Rough figures, taken from calculations and perturbed at random

{"compound": "BeO", "space_group": "P63mc", "system": "Co migration by the interstitial mechanism, wurtzite, charge +1, unpaired electrons: 2", "method": "approximate r2SCAN", "migration energy (within the (0 0 1) plane) [eV]": 0.72}